These calculated values have been blurred a little, so none is exact.

We consider a defect pair of substitutional Zr on the In site and an In-site vacancy in bixbyite indium(III) oxide, for which the approximate HSE06 metastable transition level below conduction band (-1/-2) is about 0.4 eV.
With exchange and correlation described by approximate HSE06, the metastable transition level below conduction band (-1/-2) for substitutional C on the Al site in α-aluminum oxide is 2.1 eV.
For a defect pair of substitutional Mg on the Ti site and substitutional Nb on the Ti site in antiferrodistortive STO (remark: sensitive to the host's soft mode; the perfect host can distort, which the reference lacks), the approximate HSE06 metastable transition level below conduction band (0/-1) is about 3.1 eV.
Note on substitutional Ba on the Zr site in monoclinic zirconium dioxide (P2₁/c): metastable transition level below conduction band (-1/-2) with approximate HSE06 is 3.91 eV.
In the case of a defect pair of substitutional La on the Zr site and substitutional N on the O site in monoclinic zirconium dioxide, the metastable transition level below conduction band (0/-1) from approximate HSE06 is 3.03 eV.
With the approximate HSE06 functional, the metastable transition level below conduction band (+2/+1) for N on O's site next to Sn on Ga's site in InGaZnO4 (P2/m, an ordered alloy) works out to 2.92 eV.
The approximate HSE06 data give the metastable transition level below conduction band (0/-1) for Mg on Zn's site next to a vacancy of In in InGaZnO4 (P2/m, an ordered alloy) (remark: the host may rearrange around Mg_Zn–v_In(0); Mg_Zn–v_In can rearrange into a lower defect) as 1.54 eV.
Density functional theory with approximate HSE06 puts the metastable transition level below conduction band (0/-1) for Ba on Hf's site next to interstitial H in monoclinic HfO2 (P21/c) at 4.34 eV.
